## Au4BiSb [F-43m]
ML-r²SCAN results
absorption of a small sphere in water (400 to 700 nm): 11.1 μm²/μm³